Approximate values from a learned model for real and hypothetical materials.

| Formula | Functional | Remark | Φm,eff [eV] |
|---|---|---|---|
| Os3Pt–ZrO2 interface, interfacial oxygen 7 nm⁻² | ML-r²SCAN | a learned potential made the glass; this method failed a lab check | 5.60 |
| TiSi3–SiO2 interface | ML-r²SCAN | a learned potential made the glass; this method failed a lab check | 4.26 |